Machine-learning estimates for materials that may not exist (not simulated directly):

We ran ML-r2SCAN on RbPaSb2 (R-3m) and found that its electron band mass is 9.9 m_e.